In place of calculations or measurements, all entries below give a machine-learned model's estimate of what the named method would yield. Some random noise has been added.

With exchange and correlation described by ML-r2SCAN meta-GGA, the interface segregation energy (referenced to the dopant inside the semiconductor, negative if the best interface site attracts it) for an interstitial Cl atom at the interface that Si (001) forms with GdSi2 (ThSi2 type) (remark: an idealized interface) is about -5.87 eV.
For Pb (001) on TaN (110) (rock salt structure) with an amount of S equivalent to 1.33 ML trapped beneath the film (remark: this method has passed no lab check, and failed one on pairs that react), we find the ML-r²SCAN+rVV10 separation energy per unit area (after relaxation, impurity kept on the side that minimizes the energy) to be 1.6 J m-2.
We report the ML-r2SCAN meta-GGA segregation energy per dopant atom for the Te_Si substitutional defect at the HfMo2 (relaxed from COD 1522747)/Si (001) interface (remark: an idealized interface) as -2.8 eV.
Modelling the (Ca_Sr + Zn_i) complex in tetragonal SrTiO3 with ML-HSE06 hybrid DFT, one finds that the binding energy (positive if they attract) (between neutral defects) is about 1.36 eV.
The predicted interface segregation energy for the Na_i defect at the interface between a-Sc2O3 and Si3Ge (001) (remark: an idealized interface; a learned potential made the glass), using ML-r2SCAN meta-GGA, is -3.0 eV.
This section concerns the (Y_Ge + Cu_i) complex in zinc-blende GeSi (modeled as an ordered alloy), whose E_bind for neutral pair from neutral constituents (energy released on pairing) in ML-HSE06 hybrid DFT is 2.2 eV.
